Q: What does ML-r2SCAN give for Ca11Sb10 (#139)?
A: The light transmittance τv of a 10 nm layer is 40.8 %.

Q: What does ML-r2SCAN give for CaPt (#194)?
A: The light transmittance τv of a 10 nm layer is 53.7 %.

Task: estimate the ML-r2SCAN result for SrZn3 (#221).
Answer: light transmittance τv of a 10 nm layer 31.2 %

Q: What does ML-r2SCAN give for Sc6Co5P (#71)?
A: The light transmittance τv of a 10 nm layer is 26.3 %.

Q: What does ML-r2SCAN give for ScCu3B2 (#71)?
A: The light transmittance τv of a 10 nm layer is 32.9 %.

Task: estimate the ML-r2SCAN result for MoSe2S (C2/m).
Answer: light transmittance τv of a 10 nm layer 36.2 %

Task: estimate the ML-r2SCAN result for Y2Zr6GaW4C9 (C2/m).
Answer: light transmittance τv of a 10 nm layer 28.9 %

Task: estimate the ML-r2SCAN result for ScAu6Ru6 (Immm).
Answer: light transmittance τv of a 10 nm layer 14.6 %